Properties predicted by machine learning for known or invented materials:

BaAgSb2 (space group P4/nmm) was studied in ML-r2SCAN+rVV10, where its bulk modulus equals 44 GPa.

a Nb3Ir/GaP(100) Schottky junction was studied in ML-r2SCAN with HSE06 band edges (remark: this method failed a lab check), where its electron barrier equals 1.1 eV.

CaGa2Te4 (space group Cccm, orthorhombic) was studied in ML-HSE06, where its electronic permittivity equals 8.

A (110)-oriented surface of InGaTiO5 (space group P2_1/c, monoclinic) (from the bulk band edges) was studied in ML-HSE06, where its ionization energy equals 8.0 eV.